Q: What does ML-r2SCAN+rVV10 give for HgH4TeO6 (Pna21)?
A: The F_vib(100 K) is 145.5 meV per atom.

Q: What does ML-DFT (r2SCAN) give for NaC2N3 (P21/c)?
A: The F_vib(100 K) is 115.4 meV per atom.

Q: What does ML-DFT (r2SCAN) give for ZrPa(PO4)3 (R3c)?
A: The F_vib(100 K) is 87.7 meV per atom.

Q: What does ML-r2SCAN+U give for CaSc2O4 (Fd-3m)?
A: The F_vib(100 K) is 64.3 meV per atom.

Task: estimate the ML-r2SCAN+rVV10 result for C7H6CuFO3 (P-1).
Answer: F_vib(100 K) 187.5 meV per atom

Q: What does ML-DFT (r2SCAN) give for KLuV2O7 (I-42d)?
A: The F_vib(100 K) is 66.2 meV per atom.

Q: What does ML-DFT (r2SCAN) give for Ba4N2HI (I4/mmm)?
A: The F_vib(100 K) is 25.6 meV per atom.

Task: estimate the ML-DFT (r2SCAN) result for LiSr3RuO6 (R-3c).
Answer: F_vib(100 K) 53.2 meV per atom

Q: What does ML-DFT (r2SCAN) give for BaAl2O4 (P21/c)?
A: The F_vib(100 K) is 75.0 meV per atom.

Task: estimate the ML-DFT (r2SCAN) result for Cu2HgSiTeS3 (Cm).
Answer: F_vib(100 K) 29.3 meV per atom

Q: What does ML-DFT (r2SCAN) give for LaTaSe (P21/c)?
A: The F_vib(100 K) is 18.2 meV per atom.

Q: What does ML-DFT (r2SCAN) give for BaSc2PtO5 (P4/mbm)?
A: The F_vib(100 K) is 55.8 meV per atom.